Estimates, from a fitted model

Columns: ML-estimated thermal expansion coefficient [ppm/K]; ML-estimated θ_D [kelvin]
La₄PbV | 11.7, 160
BaPBiO | 16.4, 180
Ta₃Mn (Cmcm) | 7.5, 300
Ni0.21Zn0.79O | 11.8, 490
Ti₃Ge₂Mg₆Si₂C₂ | 11.4, 510
HoCrPO₇ | 8.8, 370
LiGaNb₂O₇ | 8.3, 460
Bi₀.₀₄Cr₀.₉₆NaO₂ | 12.0, 620